# Properties predicted by machine learning for known or invented materials

[ML-r2SCAN+rVV10] Ca2ZnSbP (space group P21/m): cohesive energy with SOC = 3.48 eV per atom
[ML-r²SCAN] La5Cu2Au (space group I4/mcm): cohesive energy with SOC = 4.12 eV per atom
[ML-r²SCAN] CaRu3Si2 (space group P6/mmm): cohesive energy with SOC = 5.46 eV per atom
[ML-r2SCAN+rVV10] Ba2MnSb3Pd3S (space group Amm2): cohesive energy with SOC = 4.17 eV per atom
[ML-r²SCAN] P2AgAuAs2 (space group Pm): cohesive energy with SOC = 3.13 eV per atom
[ML-r²SCAN] MgPtSn3 (space group I4mm): cohesive energy with SOC = 3.41 eV per atom
[ML-r²SCAN] PdAl8 (space group I4/mmm): cohesive energy with SOC = 3.81 eV per atom
[ML-r²SCAN] ScCuPt6 (space group P4/mmm): cohesive energy with SOC = 5.45 eV per atom
[ML-r²SCAN] Lu2CuB6 (space group C2/m): cohesive energy with SOC = 6.04 eV per atom
[ML-r²SCAN] La3ZnIn2 (space group P4/mmm): cohesive energy with SOC = 3.46 eV per atom
[ML-r²SCAN] Mg2PtCu (space group Amm2): cohesive energy with SOC = 3.57 eV per atom
[ML-r2SCAN+rVV10] CsLiSCl6 (space group P312): cohesive energy with SOC = 2.70 eV per atom
[ML-r²SCAN] ScNi3Cu2 (space group Cmmm): cohesive energy with SOC = 4.49 eV per atom
[ML-r²SCAN] Ag2In4Ga9 (space group P-3m1): cohesive energy with SOC = 2.57 eV per atom
[ML-r2SCAN+rVV10] WMo3Te2Se6 (space group P3m1): cohesive energy with SOC = 4.42 eV per atom
[ML-r2SCAN+rVV10] K2RaZnPo3 (space group Ibam): cohesive energy with SOC = 2.50 eV per atom